Co45Bi4Sb2Ir2Pd (P4/mmm, No. 123) by ML-r²SCAN -> G-modulus 49 GPa
Sr2MgTeO6 (P-1, No. 2), (211) facet, from the bulk band edges by ML-r²SCAN -> ionization energy 6.70 eV
InGa2Se4 (Imm2), Ga on Se's site by ML-r²SCAN with HSE06 band edges (remark: further charges may be stable) -> trap level E_t − E_v (1+/0) 1.32 eV
Sr3Ni3Ag2C18N14 (P1, No. 1) by ML-r²SCAN+rVV10 -> electron effective mass m* 3.7 mₑ
Rb2KRh2F9 (P-3m1, No. 164) by ML-vdW-DF-cx -> ΔE_f -2.27 eV atom⁻¹
Ge47Sb21Se20S12 glass by ML-r²SCAN with HSE06's shift (remark: a learned potential made the glass; this method failed a lab check) -> predicted optical band gap (Tauc) 0.45 eV
Be3Ru9Rh6W2 (P6mm, No. 183), (21-31) facet by ML-r²SCAN -> work function φ 4.82 eV
palladium in aluminum at 850 K by ML-r²SCAN -> free energy of grain boundary segregation -0.37 eV
CoTi3Te6 (R-3, No. 148), (0001) facet by an ML model of the study of adsorption in HSE06+D4 (starting from r²SCAN's structures) -> adsorption energy ΔE_H calculated with HSE06+D4 0.20 eV
single-layer MoSi2N4/Ag(110) by ML-r²SCAN+rVV10 with HSE06 band edges (remark: this method failed a lab check) -> φ_Bn 0.03 eV
Si0.72B0.21Al0.07O0.989N0.581 glass by ML-r²SCAN+rVV10 (remark: a learned potential made the glass) -> modulus of elasticity in tension 115 GPa
Sn4As2Pb4Au2Se13 (P4/mmm, No. 123), (001) facet by ML-r²SCAN+rVV10 -> work function φ 5.06 eV
Cu2CdGeTe2S2 (C2, No. 5) by ML-HSE06 with spin-orbit coupling where it matters, averaged at 300 K, over all directions -> HSE06 mean hole effective mass m_h* 0.55 mₑ
LaOI (Imm2, No. 44) by ML-r²SCAN+rVV10 -> electron effective mass m* 1.30 mₑ
amorphous Hf0.9Tb0.1O1.95 on 3C-SiC by ML-r²SCAN with hybrid band edges (remark: a learned potential made the glass; this method failed a lab check; 4f levels left out) -> conduction band offset (Hf0.9Tb0.1O1.95 minus 3C-SiC) 2.50 eV
Hg2BeTe3 (Cmc21), (310) surface, from the bulk band edges by ML-r²SCAN+rVV10 -> ionization energy 5.10 eV